crystal, space group, functional, remark, result
tetragonal Th7ZnCd3Si3Ir3, "I4mm, #107", ML-r²SCAN, -, absorption cross section per unit volume of a small sphere in water from 700 to 1350 nm 4.8 μm²/μm³
orthorhombic rubidium manganese vanadium oxide (RbMnV2O7), "Pnna, #52", ML-r²SCAN+U, -, vibrational Helmholtz free energy at 298 K 38 meV per atom
monoclinic lead iron yttrium selenide (Pb2FeYSe4), "P2/m, #10", ML-r²SCAN+rVV10, -, longitudinal wave velocity 3.6 km s⁻¹
Nb(110) bonded to LiYF4(112), -, ML-r²SCAN+rVV10, this method failed a lab check, "effective work of adhesion min(W_sep, 2γ_metal) 0.7 J/m2"